Predictions of a model fitted to DFT (not calculations)

Task: estimate the ML model of a dielectric-dependent hybrid + spin-orbit coupling result for the β-AlIn₀.₅Ga₀.₅O₃–β-Al₁.₂₅In₀.₂₅Ga₀.₅O₃ heterointerface on a (001) β-Ga₂O₃ substrate (remark: this method failed a lab check).
Answer: E_v(β-AlIn₀.₅Ga₀.₅O₃) - E_v(β-Al₁.₂₅In₀.₂₅Ga₀.₅O₃) 0.26 eV

Task: estimate the ML-r2SCAN+rVV10 result for a (102)-oriented tetragonal BaAg₂SbAs surface [P4/nmm].
Answer: vacuum work function 3.87 eV

Q: What does ML-r2SCAN+rVV10 with HSE06 band edges give for the GeS monolayer/Cu(100) interface (remark: this method failed a lab check)?
A: The n-type barrier height is 0.87 eV.

Task: estimate the ML-HSE06 + spin-orbit coupling result for In0.0625Ga0.9375N/In0.125Al0.5625Ga0.3125N on GaN(0001) (remark: this method failed a lab check).
Answer: E_c(In₀.₁₂₅Al₀.₅₆₂₅Ga₀.₃₁₂₅N) - E_c(In₀.₀₆₂₅Ga₀.₉₃₇₅N) 0.43 eV

Task: estimate the ML-r2SCAN result for rhombohedral SrTi(BO₃)₂ [R3̄m].
Answer: CBM effective mass 2.21 m_0

Q: What does ML-r2SCAN give for tetragonal GdTl₃W₂SeO₁₂ [I4̄]?
A: The CBM effective mass is 1.35 m_0.

Q: What does ML-r2SCAN+rVV10 give for glassy Hf₀.₅₆Ti₀.₂Al₀.₁₂La₀.₁₂Ox (remark: a learned potential made the glass)?
A: The density (d) is 7.41 g/cc.

Task: estimate the ML-r2SCAN result for orthorhombic Li₃PO₄ [Pmn2₁].
Answer: ε_elec from r2SCAN 2.44

Task: estimate the ML-HSE06 + spin-orbit coupling result for AlP0.125Sb0.875/In0.5625Al0.125Ga0.3125As0.5Sb0.5 on InP(001) (remark: this method failed a lab check).
Answer: E_c(In₀.₅₆₂₅Al₀.₁₂₅Ga₀.₃₁₂₅As₀.₅Sb₀.₅) - E_c(AlP₀.₁₂₅Sb₀.₈₇₅) -0.47 eV

Task: estimate the ML-r2SCAN result for trigonal LiSrIrF₆ [P312].
Answer: formation energy per atom -2.81 eV per atom

Q: What does ML-r2SCAN give for a (110)-oriented monoclinic Sr₅Li₄Ca₅ surface [C2/c]?
A: The specific surface energy is 0.43 J m-2.

Task: estimate the ML-r2SCAN result for glassy Co₀.₃₈B₀.₃₂Fe₀.₁₈Si₀.₁₂ (remark: a learned potential made the glass).
Answer: density (d) 7.09 g/cc

Task: estimate the ML-r2SCAN result for orthorhombic Sn₃WO₇ [Pma2].
Answer: bulk modulus B 71 GPa

Task: estimate the ML-r2SCAN+rVV10 result for amorphous Si88Zr12 oxynitride with 33% N (remark: a learned potential made the glass).
Answer: Young's modulus of elasticity 120 GPa

Q: What does ML-r2SCAN give for a single indium impurity atom in Pt?
A: The ΔH_sol (elemental solute reference) is -1.69 eV.

Q: What does ML-r2SCAN+rVV10 give for a (012)-oriented triclinic C₆H₁₁BrN₂O surface [P1̄]?
A: The specific surface energy is 0.15 J m-2.

Task: estimate the ML-r2SCAN+rVV10 result for rhombohedral Ca₃(VO₄)₂ [R3̄m].
Answer: bulk modulus B 110 GPa

Q: What does ML-r2SCAN+rVV10 give for tetragonal InCuPtSe [P4/nmm]?
A: The formation energy per atom is -0.29 eV per atom.

Task: estimate the ML-r2SCAN+rVV10 result for glassy Zr₀.₇₃Ta₀.₂₇Ox (remark: a learned potential made the glass).
Answer: density (d) 6.31 g/cc

Task: estimate the ML-r2SCAN result for orthorhombic Dy₄Y₃In₄ [Pmm2] (remark: 4f levels left out).
Answer: predicted band gap E_g 0.00 eV

Task: estimate the ML-r2SCAN result for hexagonal KAsS₂ [P6₃/mmc] (remark: without LO-TO splitting).
Answer: highest phonon wavenumber at q = 0 (without LO–TO splitting) 371 1/cm

Q: What does ML-r2SCAN give for tetragonal CuHfIr [P4/nmm]?
A: The predicted band gap E_g is 0.00 eV.

Q: What does ML-r2SCAN+rVV10 give for amorphous Al57Si24Ge19 oxide (remark: a learned potential made the glass)?
A: The density (d) is 3.18 g/cc.

Q: What does ML-HSE06 give for glassy Mg₀.₆Sr₀.₂₂Si₀.₁₈Ox (remark: a learned potential made the glass)?
A: The predicted E_g including tail states is 4.74 eV.